According to ML-HSE06+SOC, the junction between aluminum phosphide and InxGa1−xP (x = 0.25) grown on Al0.6875Ga0.3125P(001) (remark: this method failed a lab check) has an electron barrier from the first layer into the second of 0.5 eV.